At the ML-r²SCAN with HSE06 band edges level, a Sb vacancy in HgNa2K2Sb2 (space group P42/mbc) (remark: further charges may be stable) shows an acceptor ionization energy (0/-1) of 1.24 eV.
At the ML-r²SCAN level, Sc2SiAl8 (space group Pmma) shows a shear modulus μ of 55 GPa.